Estimates, from a fitted model

# ML-estimated Debye temperature [K]
K2CeAg10S8 is 182
Ag3Ba is 164
Ni4AgYb is 315
Pb1.4Bi0.6Au is 121
Mn4SiP2W5Au2 is 315
Ni3Mg2La2Ge4O16 is 498
LaCu0.08Ag0.32Te2 is 202
C2IrLu (Amm2, orthorhombic) is 340
GaCr5Zn2S11 is 371
W0.8Mo0.2Se2 is 241
YBi2Pt is 167
LaTm3 is 173
ZrMnCrMoNb is 334
MnP3 is 615
Cr1.97Fe0.03GeC is 473
Re2W4Te8 (R-3, rhombohedral) is 148